{"compound": "amorphous Ti64Ga25Ta11 oxide", "method": "ML-r²SCAN+rVV10", "remark": "a learned potential made the glass", "formation energy [eV/atom]": -2.99}
{"compound": "a-SiGaLaON (18.5 at.% Si, 12.6 at.% Ga, 10.9 at.% La, 29 at.% O and 29 at.% N)", "method": "ML-r²SCAN+rVV10", "remark": "a learned potential made the glass", "formation energy [eV/atom]": -2.01}
{"compound": "a-Se-As-S (35 at.% As and 4 at.% S, balance Se)", "method": "ML-r²SCAN+rVV10", "remark": "a learned potential made the glass", "formation energy [eV/atom]": -0.02}
{"compound": "a-Te-Si (22 at.% Si, balance Te)", "method": "ML-r²SCAN+rVV10", "remark": "a learned potential made the glass", "formation energy [eV/atom]": 0.06}
{"compound": "amorphous Zr8Se92", "method": "ML-r²SCAN+rVV10", "remark": "a learned potential made the glass", "formation energy [eV/atom]": -0.09}
{"compound": "amorphous gallium magnesium germanium oxide (Ga0.88Mg0.07Ge0.05O1.49)", "method": "ML-r²SCAN+rVV10", "remark": "a learned potential made the glass", "formation energy [eV/atom]": -2.05}
{"compound": "a-Hf-Zr-Ti-O (cation ratio Hf:Zr:Ti = 62:24:14)", "method": "ML-r²SCAN+rVV10", "remark": "a learned potential made the glass", "formation energy [eV/atom]": -3.66}
{"compound": "amorphous H28W31Si21O20 at 2.336 g/cm³", "method": "ML-r²SCAN+rVV10", "remark": "a learned potential made the glass", "formation energy [eV/atom]": -0.54}
{"compound": "a-Te-Se-As-Ge (29 at.% Se, 14 at.% As and 10 at.% Ge, balance Te)", "method": "ML-r²SCAN+rVV10", "remark": "a learned potential made the glass", "formation energy [eV/atom]": 0.02}
{"compound": "amorphous tellurium tantalum titanium oxide (Ta/(Te+Ta+Ti) = 0.42, Ti/(Te+Ta+Ti) = 0.09)", "method": "ML-r²SCAN+rVV10", "remark": "a learned potential made the glass", "formation energy [eV/atom]": -2.16}
{"compound": "amorphous Ta48W28Cr24 oxide", "method": "ML-r²SCAN+rVV10", "remark": "a learned potential made the glass", "formation energy [eV/atom]": -2.64}
{"compound": "a-SiGeGaON (19.3 at.% Si, 16.8 at.% Ge, 4.9 at.% Ga, 17.7 at.% O and 41.3 at.% N)", "method": "ML-r²SCAN+rVV10", "remark": "a learned potential made the glass", "formation energy [eV/atom]": -1.13}
{"compound": "a-Se-Te-Ge (45 at.% Te and 8 at.% Ge, balance Se)", "method": "ML-r²SCAN+rVV10", "remark": "a learned potential made the glass", "formation energy [eV/atom]": 0.03}
{"compound": "a-Te-As-In-Ge (14 at.% As, 11 at.% In and 5 at.% Ge, balance Te)", "method": "ML-r²SCAN+rVV10", "remark": "a learned potential made the glass", "formation energy [eV/atom]": -0.01}
{"compound": "a-Ti-Ge-O (cation ratio Ti:Ge = 62:38)", "method": "ML-r²SCAN+rVV10", "remark": "a learned potential made the glass", "formation energy [eV/atom]": -2.68}
{"compound": "amorphous Fe74B19Ta7", "method": "ML-DFT (r2SCAN)", "remark": "a learned potential made the glass", "formation energy [eV/atom]": 0.04}
{"compound": "amorphous Ti-doped TeO2 (10 cation % Ti)", "method": "ML-r²SCAN+rVV10", "remark": "a learned potential made the glass", "formation energy [eV/atom]": -1.29}
{"compound": "a-Se-Si-Ba (29 at.% Si and 22 at.% Ba, balance Se)", "method": "ML-r²SCAN+rVV10", "remark": "a learned potential made the glass", "formation energy [eV/atom]": -0.99}
{"compound": "a-Te-Y-Si-P (32 at.% Y, 10 at.% Si and 6 at.% P, balance Te)", "method": "ML-r²SCAN+rVV10", "remark": "a learned potential made the glass", "formation energy [eV/atom]": -0.90}
{"compound": "Mo-Fe-Al-W metallic glass (28 at.% Fe, 15 at.% Al and 6 at.% W, balance Mo)", "method": "ML-DFT (r2SCAN)", "remark": "a learned potential made the glass", "formation energy [eV/atom]": 0.20}
{"compound": "a-SiYCaON (22 at.% Si, 14 at.% Y, 6.3 at.% Ca, 30.6 at.% O and 27.1 at.% N)", "method": "ML-r²SCAN+rVV10", "remark": "a learned potential made the glass", "formation energy [eV/atom]": -2.44}
{"compound": "amorphous Ca55Ti35Ga10", "method": "ML-DFT (r2SCAN)", "remark": "a learned potential made the glass", "formation energy [eV/atom]": 0.15}
{"compound": "a-Se-Ge-Si (20 at.% Ge and 15 at.% Si, balance Se)", "method": "ML-r²SCAN+rVV10", "remark": "a learned potential made the glass", "formation energy [eV/atom]": -0.28}
{"compound": "amorphous indium silicon tantalum yttrium oxide (Si/(In+Si+Ta+Y) = 0.24, Ta/(In+Si+Ta+Y) = 0.2, Y/(In+Si+Ta+Y) = 0.09)", "method": "ML-r²SCAN+rVV10", "remark": "a learned potential made the glass", "formation energy [eV/atom]": -2.57}
{"compound": "a-Sc-Al-B-O (cation ratio Sc:Al:B = 50:28:22)", "method": "ML-r²SCAN+rVV10", "remark": "a learned potential made the glass", "formation energy [eV/atom]": -3.37}
{"compound": "a-SiAlLaBON (19.1 at.% Si, 11 at.% Al, 4.8 at.% La, 1.8 at.% B, 60 at.% O and 3.2 at.% N)", "method": "ML-r²SCAN+rVV10", "remark": "a learned potential made the glass", "formation energy [eV/atom]": -3.02}
{"compound": "amorphous aluminum hafnium germanium oxide (Hf/(Al+Hf+Ge) = 0.38, Ge/(Al+Hf+Ge) = 0.13)", "method": "ML-r²SCAN+rVV10", "remark": "a learned potential made the glass", "formation energy [eV/atom]": -3.21}
{"compound": "amorphous Nb-doped Ta2O5 (12 cation % Nb)", "method": "ML-r²SCAN+rVV10", "remark": "a learned potential made the glass", "formation energy [eV/atom]": -3.01}
{"compound": "amorphous Si81Ca19 oxynitride with 5% N", "method": "ML-r²SCAN+rVV10", "remark": "a learned potential made the glass", "formation energy [eV/atom]": -2.93}
{"compound": "amorphous gallium silicon indium oxide (Si/(Ga+Si+In) = 0.26, In/(Ga+Si+In) = 0.14)", "method": "ML-r²SCAN+rVV10", "remark": "a learned potential made the glass", "formation energy [eV/atom]": -2.23}
{"compound": "amorphous Al48La17Au21Mo14", "method": "ML-DFT (r2SCAN)", "remark": "a learned potential made the glass", "formation energy [eV/atom]": -0.33}
{"compound": "amorphous tungsten silicon oxide (Si/(W+Si) = 0.26)", "method": "ML-r²SCAN+rVV10", "remark": "a learned potential made the glass", "formation energy [eV/atom]": -2.36}